In<sub>0.8125</sub>Ga<sub>0.1875</sub>As<sub>0.4375</sub>Sb<sub>0.5625</sub>/AlSb heterojunction (substrate: InAs(001)) by ML-HSE06+SOC (remark: this method failed a lab check) -> conduction band discontinuity ΔE<sub>c</sub> (positive if higher in the second layer) 1.01 eV
β-AlIn0.25Ga0.75O3/β-Al1.25In0.25Ga0.5O3 on β-AlIn0.5Ga0.5O3(010) by an ML model of a dielectric-dependent hybrid+SOC (remark: this method failed a lab check) -> valence band discontinuity ΔE<sub>v</sub> (positive if higher in the first layer) 0.07 eV
Mg<sub>2</sub>GaSi<sub>3</sub> (Amm2, #38) by ML-r²SCAN -> ΔE<sub>f</sub> 0.03 eV per atom
Co<sub>3</sub>NiB<sub>2</sub> (Pma2, #28) by ML-r²SCAN -> electron-phonon resistivity at 300 K 29.0 μΩ-cm